| formula | theory | remark | energy of formation [eV atom⁻¹] |
|---|---|---|---|
| amorphous La89W11 oxide | ML-r²SCAN+rVV10 | a learned potential made the glass | -3.53 |
| amorphous Si0.53Y0.22Mg0.19B0.06O0.7N0.646 | ML-r²SCAN+rVV10 | a learned potential made the glass | -2.23 |
| amorphous 40.4ZnO-28.4HfO2-21.9SnO2-9.3Ga2O3 (mol%) | ML-r²SCAN+rVV10 | a learned potential made the glass | -2.32 |
| amorphous As60Ta15Te25 | ML-r²SCAN+rVV10 | a learned potential made the glass | -0.08 |
| amorphous Ti39B24Si21Ca16 | ML-r²SCAN | a learned potential made the glass | -0.35 |
| amorphous 52.4HfO2-19La2O3-28.6TiO2 (mol%) | ML-r²SCAN+rVV10 | a learned potential made the glass | -3.69 |
| Mo72Nb18Ti10 glass | ML-r²SCAN | a learned potential made the glass | 0.23 |
| amorphous Ta77Si12Nb11 oxide | ML-r²SCAN+rVV10 | a learned potential made the glass | -3.00 |
| amorphous 87TeO2-13B2O3 (mol%) | ML-r²SCAN+rVV10 | a learned potential made the glass | -1.33 |
| amorphous 78SnO2·12HfO2·10TiO2 | ML-r²SCAN+rVV10 | a learned potential made the glass | -2.13 |
| amorphous 45.1In2O3·49.6SnO2·5.3Ga2O3 | ML-r²SCAN+rVV10 | a learned potential made the glass | -1.79 |
| amorphous 63TiO2·27HfO2·10SiO2 | ML-r²SCAN+rVV10 | a learned potential made the glass | -3.38 |
| amorphous Al56Si30Mg14 oxide | ML-r²SCAN+rVV10 | a learned potential made the glass | -3.10 |
| amorphous 90.7TeO2-9.3Al2O3 (mol%) | ML-r²SCAN+rVV10 | a learned potential made the glass | -1.38 |
| amorphous Si85Y9Mg6 oxynitride with 79% N | ML-r²SCAN+rVV10 | a learned potential made the glass | -1.52 |
| amorphous Si68Li14Ge12Co6 oxide | ML-r²SCAN+rVV10 | a learned potential made the glass | -2.73 |
| amorphous Si55Y45 oxide | ML-r²SCAN+rVV10 | a learned potential made the glass | -3.39 |
| Co62Ta15B23 glass | ML-r²SCAN | a learned potential made the glass | -0.05 |
| amorphous Sr0.6Zr0.4O1.036N0.243 | ML-r²SCAN+rVV10 | a learned potential made the glass | -2.97 |
| amorphous Hf43La37Fe20 oxide | ML-r²SCAN+rVV10 | a learned potential made the glass | -3.50 |
| amorphous Si72B28 (mass density 2.442 g cm⁻³) | ML-r²SCAN+rVV10 | a learned potential made the glass | 0.31 |
| amorphous 49.5SiO2-33.7BaO-11.6ZrO2-5.3Ta2O5 (mol%) | ML-r²SCAN+rVV10 | a learned potential made the glass | -3.22 |
| amorphous Te86Ta14 oxide | ML-r²SCAN+rVV10 | a learned potential made the glass | -1.39 |
| amorphous Bi0.81Si0.19O1.045N0.367 | ML-r²SCAN+rVV10 | a learned potential made the glass | -1.39 |